Estimates for ideal, clean interfaces

R32 Ni3S2(10-11) on P63/mmc Ti(10-11)
functional: surrogate r²SCAN+rVV10
interface separation energy: 3.98 J/m2

tetragonal CuGaSe₂(101)/NaCl-type KI(110) junction
functional: surrogate r²SCAN+rVV10
interface separation energy: 0.33 J/m2

body-centered cubic Nb(110)/rhombohedral KLaTe₂(101̄1) junction
functional: surrogate r²SCAN+rVV10
remark: this method failed a lab check: work of separation
interface separation energy: 1.2 J/m2

CaF2-type NiSi₂(111)/cubic ScPd₃(100) junction
functional: surrogate r²SCAN+rVV10
interface separation energy: 3.42 J/m2